# Machine-learning estimates for real and hypothetical materials

Crystal; Space group; Functional; Elastic stiffness C11 [GPa]
GeTe₂Y₃; C2/m; ML-r2SCAN+rVV10; 124
GaC5N2H5I; P-1; ML-r2SCAN+rVV10; 25
AlPtTa; F-43m; ML-DFT (r2SCAN); 283
PrVZn₄; Pbam; ML-DFT (r2SCAN); 151
Er5NiPb3; P63/mcm; ML-DFT (r2SCAN); 124
AuCa₂LiPd₂Pt; C2/m; ML-DFT (r2SCAN); 127
C₉H₁₂O₈Zn; P-1; ML-r2SCAN+rVV10; 38
Br₆CrO₁₈ScSr₆; R-3; ML-r2SCAN+U; 102
C₂₂H₁₈Co₄N₄O₈; P-1; ML-r2SCAN+rVV10; 44
Ca4La4Cu2As3P3; P4/mmm; ML-DFT (r2SCAN); 127
AgCa₄Ge₂Pb; Amm2; ML-DFT (r2SCAN); 82
Ca₂Sb₃Zn₂; C2/m; ML-r2SCAN+rVV10; 85